ML-r²SCAN+rVV10 on a learned potential's paths gives V_{Al} migration in cubic InAl₃Sb₄ (indium aluminum antimonide) (P4̄3m, No. 215) (ion charge: 3, path: the easiest) a migration barrier of 1.73 eV.
ML-r2SCAN meta-GGA gives Cr2Ni3Te9Pd (R-3) a plasma frequency of 2.47 eV.
ML-r²SCAN+D3 gives amorphous As27Sb7Se30Te36 (remark: a learned potential made the glass) a formation energy of 0.03 eV/atom.
ML-r²SCAN+rVV10 with HSE06 band edges predicts that the CoSi (111) [P2₁3]/AgTcO₄ (001) [I4₁/a] interface (remark: this method failed a lab check) has an electron barrier of 0.27 eV.
ML-r2SCAN meta-GGA predicts that cubic YHfN₂ (yttrium hafnium nitride) (Fd3̄m, No. 227) has a bulk modulus of 226 GPa.
ML-r²SCAN+rVV10 gives a Ta₂N (0001) [P3̄1m]/RbLuO₂ (101̄4) [R3̄m] stack (remark: this method failed a lab check) a work of separation of 1.37 J/m².
ML-r2SCAN meta-GGA predicts that Ca4ZrSb2Pd6 (P2/m) has an energy of formation of -0.85 eV per atom.
ML-r²SCAN+rVV10 gives SiO₂–ZnO–BaO–CaO glass (48 mol% SiO₂, 26 mol% ZnO, 15 mol% BaO, 11 mol% CaO) (remark: a learned potential made the glass) a formation energy of -2.81 eV/atom.
ML-r2SCAN meta-GGA predicts that trigonal La-Cu-Al compound La₈Cu₂Al (P3̄m1, No. 164) has a bulk modulus of 34.7 GPa.
ML-r2SCAN meta-GGA predicts that the (20-21) surface of BaPd3Cu2 (P6/mmm) has a surface energy of 1.23 J/m².
ML-r2SCAN meta-GGA gives a dilute Se dopant in cubic Sn (elemental tin) (Fd3̄m, No. 227) a heat of solution from its element of -0.07 eV.
ML-r²SCAN+rVV10 gives triclinic K₃Gd₃Se₄S₂ (P1̄, No. 2) (at 300 K) an isotopically pure lattice thermal conductivity of 2.56 W/(m K).
ML-r2SCAN meta-GGA gives CsBaTaO4 (Cm) (at 300 K) an isotopically pure lattice thermal conductivity of 1.97 W/(m K).
ML-r²SCAN+rVV10 gives a Ru (112̄0) contact to GaTe monolayer a unrelaxed work of separation of 2.28 J/m².
ML-r2SCAN meta-GGA gives tetragonal Ag₂HgO₂ (silver mercury oxide) (P4₃2₁2, No. 96) a mean lattice thermal conductivity with one isotope of each element at 300 K by the Boltzmann equation in r2SCAN of 1.67 W/(m K).
ML-HSE06 with spin–orbit coupling predicts that GaAs0.1875Sb0.8125/InAs0.8125Sb0.1875 on GaSb(001) (remark: this method failed a lab check) has a hole barrier from the first layer into the second of 0.32 eV.
ML-r2SCAN meta-GGA predicts that hexagonal BaMgSiO₄ (barium magnesium orthosilicate) (P6₃, No. 173) has a hole mass of 7.4 m_e.
ML-r2SCAN meta-GGA predicts that the (110) surface of AgGaAl (F-43m) has a work function of 4.42 eV.
ML-r²SCAN+rVV10 with HSE06 band edges predicts that V vacancy in Ag2TaV2Se6 (C2/m) (in the growth that favours it most) (remark: further charges may be stable) has a formation energy with Fermi level in mid gap of 1.20 eV.
ML-r2SCAN meta-GGA predicts that the (110) surface of Zr3Au2 (P4/mbm) has a work function of 3.97 eV.
an ML model of a learned potential gives amorphous Al54As42Ti4 oxynitride with 26% N a density of 3.60 g/cm³.
ML-HSE06 hybrid DFT gives amorphous Ge30Si19Se32As19 (remark: a learned potential made the glass) an estimated gap without tail states of 1.79 eV.
ML-HSE06 with spin–orbit coupling gives the interface of Ge with Al₀.₅In₀.₅P, coherently strained to (001)-oriented GaAs (remark: this method failed a lab check) a hole barrier from the first layer into the second of 1.32 eV.
ML-r2SCAN meta-GGA gives orthorhombic Sr₂PbO₄ (strontium orthoplumbate) (Pbam, No. 55) an electronic permittivity by r2SCAN of 4.24.